formula  symmetry  functional  rms Fermi velocity [×10⁵ m/s]
TcFe5  Cmmm  ML-r²SCAN  3.42
V2FeAu2  I41/amd  ML-r²SCAN  3.15
Sr2Ga2Ge4Ir5Au3  P-4m2  ML-r²SCAN  5.09
YMg4Ag5  P4/mmm  ML-r²SCAN  8.9
V3Co  R-3m  ML-r²SCAN  3.49
Cr3Pd2Zn  P4/mmm, #123  ML-r²SCAN  3.42
YZn4Si2  R-3m, #166  ML-r²SCAN  8.7
Hf6IrGa2  P-62m  ML-r²SCAN  3.27
CaCu3Ir4O12  Im-3, #204  ML-r²SCAN  1.79
BaTa2Ir2  I4/mmm, #139  ML-r²SCAN  4.32
Hf6Ti2N  P-3m1, #164  ML-r²SCAN  2.28
Mn4Nb2Ga3C3  C2/c, #15  ML-r²SCAN  2.42
NiPdPtCu  P4mm, #99  ML-r²SCAN  5.38
MnAgAuZn  F-43m, #216  ML-r²SCAN  10.2
InNi9Sn5Ge4Ir  P1, #1  ML-r²SCAN  4.57
La6Ce6RhWC2  I-4m2  ML-r²SCAN+rVV10  1.51